Surrogate-model predictions for possibly hypothetical materials.

We ran an ML model of a dielectric-dependent hybrid + SOC on the β-Ga₁.₅In₀.₅O₃–β-Al₁.₂₅In₀.₂₅Ga₀.₅O₃ heterointerface, coherently strained to (2̄01)-oriented β-Al₀.₂₅In₀.₂₅Ga₁.₅O₃ (remark: this method failed a lab check) and found that its CBO (β-Al₁.₂₅In₀.₂₅Ga₀.₅O₃ − β-In₀.₅Ga₁.₅O₃) is 0.85 eV.

When Pt(111) in contact with CaF₂(110) (fluorite type) is calculated with ML-r²SCAN+rVV10 with HSE06 band edges, the n-type Schottky barrier height is 5.62 eV.